Machine-learning estimates, not calculations

LiTaO3 (space group R3c), In migration by the interstitial mechanism, rhombohedral, charge +3 / ML-estimated r2SCAN / migration barrier 2.35 eV
4H-SiC (space group P63mc), Mg on C's site next to interstitial Fe / ML-estimated HSE06 (remark: shallow levels aren't counted) / acceptor level (0/-1) above E_v 2.04 eV